Surrogate-model predictions

## alpha-Al2O3, Na_{Al}–V_{Al} center
estimated HSE06 results
remark: shallow levels aren't counted
transition level above valence band (-1/-2): 1.94 eV

## baddeleyite-type HfO2, N_{O}–N_{i} center
ML-estimated HSE06 results
remark: shallow levels aren't counted
transition level above valence band (+6/+4): 0.53 eV

## low quartz (SiO2), Ca_{Si}–Sn_{Si} center
ML-estimated HSE06 results
remark: shallow levels aren't counted
transition level above valence band (0/-1): 2.84 eV

## ordered Hf0.5Zr0.5O2 in #7, Ga_{Hf}–S_{O} center, ordered alloy phase
surrogate HSE06 results
remark: shallow levels aren't counted
transition level above valence band (+1/-1): 2.34 eV

## monoclinic ZrO2 in P21/c, As on O's site next to La on Zr's site
ML-estimated HSE06 results
remark: shallow levels aren't counted
transition level above valence band (+2/+1): 2.33 eV

## 3C-SiC in F-43m, Cl on C's site next to interstitial Cu
ML-estimated HSE06 results
remark: shallow levels aren't counted
transition level above valence band (+1/0): 2.1 eV

## GaN, C_{Ga}–Lu_{Ga} center
ML-HSE06 results
remark: shallow levels aren't counted
transition level above valence band (+2/+1): 0.35 eV

## β-Ga2O3 in C2/m, Nb on Ga's site next to interstitial Fe
surrogate HSE06 results
remark: shallow levels aren't counted
transition level above valence band (+4/+3): 1.6 eV